Surrogate-model predictions for real and hypothetical materials:

ML-r2SCAN+rVV10 with HSE06 band edges predicts that the Ti(10-11)/1L-GeS junction (remark: this method failed a lab check) has a Schottky barrier Φn of 1.16 eV. ML-r2SCAN+rVV10 with HSE06 band edges gives the VN(100)/1L-PdS2 junction (remark: this method failed a lab check) a Schottky barrier Φn of 0.43 eV. ML-r2SCAN+rVV10 with HSE06 band edges predicts that the Al(100)/1L-MoSi2N4 junction (remark: this method failed a lab check) has a Schottky barrier Φn of 0.65 eV. ML-r2SCAN+rVV10 with HSE06 band edges predicts that monolayer GaS on Ru(10-10) (remark: this method failed a lab check) has a Schottky barrier Φn of 0.90 eV.